Estimated by a model fitted to DFT

compound	method	remark	result
Cu₃VSe₄ (100)/CoAsS (010)	surrogate r²SCAN+rVV10	-	interface separation energy 0.93 J/m^2
MoSi₂ (001)/BaNbO₃ (100)	surrogate r²SCAN+rVV10	-	interface separation energy 1.85 J/m^2
Ru (0001)–TiB (101) interface	surrogate r²SCAN+rVV10	this method has passed no lab check, and failed one on pairs that react	work of interfacial separation per unit area 4.64 J/m^2
Im-3m Nb(110) on Fd-3m NdMg2(100)	surrogate r²SCAN+rVV10	-	interface separation energy 2.56 J/m^2
Hf₂Ge (211)/Cs₂O (0001)	surrogate r²SCAN+rVV10	this method failed a lab check: work of separation	interface separation energy 0.53 J/m^2
Pnnm CuSe2(001) on P-3m1 BaMg2As2(0001)	surrogate r²SCAN+rVV10	this method failed a lab check: work of separation	interface separation energy 0.9 J/m^2
NbC (100)/YScO₃ (001)	surrogate r²SCAN+rVV10	this method failed a lab check: work of separation	interface separation energy 1.87 J/m^2
P42/n Nb3Si(110) on P63/mmc Ti3Al(0001)	surrogate r²SCAN+rVV10	-	interface separation energy 4.35 J/m^2
I41/amd HfSiO4(100) on Pmc21 ScAlN2(010) [wurtzite (10-10)]	surrogate r²SCAN+rVV10	-	interface separation energy 1.41 J/m^2
TmMg (110)/Hf₂N₂S (01-11)	surrogate r²SCAN+rVV10	this method failed a lab check: work of separation	interface separation energy 2.03 J/m^2
YNi₂ (100)/Nb₃Al₂C (100)	surrogate r²SCAN+rVV10	-	interface separation energy 3.82 J/m^2
GaP (100)/Cu₂ZnSnS₄ (001)	surrogate r²SCAN+rVV10	-	interface separation energy 1.55 J/m^2